# Machine-learning estimates for materials that may not exist

formula, space group, theory, result
orthorhombic NiCa₂Si₃, "Pmmn, no. 59", ML-DFT-r2SCAN, largest principal value of ωp 4.32 eV
orthorhombic BiPt₂La₄, "Cmcm, no. 63", ML-DFT-r2SCAN, formation energy with SOC -1.06 eV per atom